Values estimated by a neural network for known or invented materials (not simulated directly):

formula	functional	remark	material density [g/cm³]
a-Ge0.23Sb0.15Te0.62	ML-r2SCAN+rVV10	a learned potential made the glass	5.6
amorphous Nb15As11Se74	ML-r2SCAN+rVV10	a learned potential made the glass	4.5
a-Al0.79Ti0.14Hf0.07O1.605	ML-r2SCAN+rVV10	a learned potential made the glass	3.9
a-SiCaLaOxNy (Si:Ca:La = 40:32:28, O:N = 88:12)	ML-r2SCAN+rVV10	a learned potential made the glass	4.1
a-Ge0.14Te0.25Se0.61	ML-r2SCAN+rVV10	a learned potential made the glass	4.7
W0.5Ni0.23B0.08P0.19 amorphous alloy	ML-r2SCAN	a learned potential made the glass	13.9
amorphous In50Ga30Al20 oxide	ML-r2SCAN+rVV10	a learned potential made the glass	5.7
amorphous Se54Si39Ti7 oxide	ML-r2SCAN+rVV10	a learned potential made the glass	3.5
W0.46Hf0.31Ni0.23 amorphous alloy	ML-r2SCAN	a learned potential made the glass	15.4
a-Nb0.9La0.1O2.4	ML-r2SCAN+rVV10	a learned potential made the glass	4.4
a-Ga0.29Si0.28S0.43	ML-r2SCAN+rVV10	a learned potential made the glass	3.1
amorphous Mo26N26Cu23Ti25	ML-r2SCAN	a learned potential made the glass	7.3
amorphous Sn31Al30Ag27Si12 oxide	ML-r2SCAN+rVV10	a learned potential made the glass	5.3
Mn0.77Hf0.19Ti0.04 amorphous alloy	ML-r2SCAN	a learned potential made the glass	8.2
a-Si0.6Ba0.27Ti0.13O1.73	ML-r2SCAN+rVV10	a learned potential made the glass	3.5
a-Zr0.65La0.27Ge0.08O1.865	ML-r2SCAN+rVV10	a learned potential made the glass	5.6
a-Nb0.43Si0.3La0.27O2.08	ML-r2SCAN+rVV10	a learned potential made the glass	4.5
a-As0.06Te0.53Se0.41	ML-r2SCAN+rVV10	a learned potential made the glass	5.2
amorphous Fe51P35Co14	ML-r2SCAN	a learned potential made the glass	6.8
a-Ti0.08Sb0.71Te0.09S0.12	ML-r2SCAN+rVV10	a learned potential made the glass	5.7
amorphous Ge40Ta40Hf20 oxide	ML-r2SCAN+rVV10	a learned potential made the glass	6.4
amorphous C49Al26Si25 oxide	ML-r2SCAN+rVV10	a learned potential made the glass	2.5
amorphous As72Mg19In9 oxide	ML-r2SCAN+rVV10	a learned potential made the glass	4.3
a-Y0.4Hf0.35B0.25O1.675	ML-r2SCAN+rVV10	a learned potential made the glass	6.3
amorphous In45Sb42W13 oxide	ML-r2SCAN+rVV10	a learned potential made the glass	6.5
a-Hf0.22Te0.22Se0.56	ML-r2SCAN+rVV10	a learned potential made the glass	6.5
amorphous P96La4 oxide	ML-r2SCAN+rVV10	a learned potential made the glass	2.7
a-AlLaBHfOxNy (Al:La:B:Hf = 38:24:23:15, O:N = 69:31)	ML-r2SCAN+rVV10	a learned potential made the glass	5.1
amorphous Al59Mo21Te20 oxide	ML-r2SCAN+rVV10	a learned potential made the glass	4.3
amorphous Cr77Na23 oxide	ML-r2SCAN+rVV10	a learned potential made the glass	3.8
a-AlPCaOxNy (Al:P:Ca = 61:28:11, O:N = 88:12)	ML-r2SCAN+rVV10	a learned potential made the glass	2.9
a-Si0.58W0.35Sr0.07O2.28	ML-r2SCAN+rVV10	a learned potential made the glass	3.8